Properties predicted by machine learning for possibly hypothetical materials (not first-principles results).

According to ML-r2SCAN shifted to the HSE06 gap, trigonal Fr2Zr(PO4)2 (space group P-3) has a birefringence at 589 nm of 0.0083.

According to ML-r2SCAN+rVV10, orthorhombic CH3CsGe2O (space group P212121) has a vibrational free energy (200 K) of 125.1 meV/atom.